Crystal & Functional & Remark & Result \\
\hline
film of a-Zr₀.₈Sb₀.₂O₂.₁ on 4H-SiC & ML-r²SCAN with hybrid band edges & a learned potential made the glass; this method failed a lab check & band offset CBM(Zr₀.₈Sb₀.₂O₂.₁) − CBM(4H-SiC) 0.23 eV \\
film of a-CaO on 4H-SiC & ML-r²SCAN with hybrid band edges & a learned potential made the glass; this method failed a lab check & band offset CBM(CaO) − CBM(4H-SiC) -0.60 eV \\
film of a-Ti₀.₅Sc₀.₅O₁.₀₇N₀.₄₆ on GaN & ML-r²SCAN with hybrid band edges & a learned potential made the glass; this method failed a lab check & band offset CBM(Ti₀.₅Sc₀.₅O₁.₀₇N₀.₄₆) − CBM(GaN) 0.47 eV \\
film of a-Ga₀.₈Ti₀.₂O₁.₁₆N₀.₂₉ on GaN & ML-r²SCAN with hybrid band edges & a learned potential made the glass; this method failed a lab check & band offset CBM(Ga₀.₈Ti₀.₂O₁.₁₆N₀.₂₉) − CBM(GaN) 0.68 eV \\
film of a-Nb₀.₇P₀.₃O₂.₅ on InSb & ML-r²SCAN with hybrid band edges & a learned potential made the glass; this method failed a lab check & band offset CBM(Nb₀.₇P₀.₃O₂.₅) − CBM(InSb) 1.87 eV \\
film of a-Dy₀.₇B₀.₃O₁.₀₉N₀.₂₇ on 4H-SiC & ML-r²SCAN with hybrid band edges & a learned potential made the glass; this method failed a lab check; 4f levels left out & band offset CBM(Dy₀.₇B₀.₃O₁.₀₉N₀.₂₇) − CBM(4H-SiC) 0.45 eV \\
film of a-Er₀.₅Ga₀.₅O₀.₉₁N₀.₃₉ on GaN & ML-r²SCAN with hybrid band edges & a learned potential made the glass; this method failed a lab check; 4f levels left out & band offset CBM(Er₀.₅Ga₀.₅O₀.₉₁N₀.₃₉) − CBM(GaN) 0.67 eV \\
film of a-Y₀.₆Hf₀.₄O₁.₇ on 3C-SiC & ML-r²SCAN with hybrid band edges & a learned potential made the glass; this method failed a lab check & band offset CBM(Y₀.₆Hf₀.₄O₁.₇) − CBM(3C-SiC) 2.73 eV \\
amorphous SiZnO3 on InP & ML-r²SCAN with hybrid band edges, after melting in r²SCAN & this method failed a lab check & band offset CBM(SiZnO₃) − CBM(InP) 2.20 eV \\
film of a-Si₀.₆Zr₀.₄O₂ on 4H-SiC & ML-r²SCAN with hybrid band edges & a learned potential made the glass; this method failed a lab check & band offset CBM(Si₀.₆Zr₀.₄O₂) − CBM(4H-SiC) 1.72 eV \\
film of a-Mg₂Ta₂O₇ on GaN & ML-r²SCAN with hybrid band edges & a learned potential made the glass; this method failed a lab check & band offset CBM(Mg₂Ta₂O₇) − CBM(GaN) 1.67 eV \\
film of a-Hf₀.₇Sc₀.₃O₁.₈₅ on GaN & ML-r²SCAN with hybrid band edges & a learned potential made the glass; this method failed a lab check & band offset CBM(Hf₀.₇Sc₀.₃O₁.₈₅) − CBM(GaN) 1.83 eV \\
film of a-AlO₁.₂₉P₀.₁₄ on GaSb & ML-r²SCAN with hybrid band edges & a learned potential made the glass; this method failed a lab check & band offset CBM(Al₁O₁.₂₉P₀.₁₄) − CBM(GaSb) 2.45 eV \\
film of a-B₀.₉Y₀.₁O₀.₉₁N₀.₃₉ on 4H-SiC & ML-r²SCAN with hybrid band edges & a learned potential made the glass; this method failed a lab check & band offset CBM(B₀.₉Y₀.₁O₀.₉₁N₀.₃₉) − CBM(4H-SiC) 2.79 eV \\
film of a-Zr₀.₇Si₀.₃O₂ on InP & ML-r²SCAN with hybrid band edges & a learned potential made the glass; this method failed a lab check & band offset CBM(Zr₀.₇Si₀.₃O₂) − CBM(InP) 2.62 eV \\
amorphous La0.6Ti0.4O1.03N0.44 on GaN & ML-r²SCAN with hybrid band edges & a learned potential made the glass; this method failed a lab check & band offset CBM(La₀.₆Ti₀.₄O₁.₀₃N₀.₄₄) − CBM(GaN) 1.05 eV \\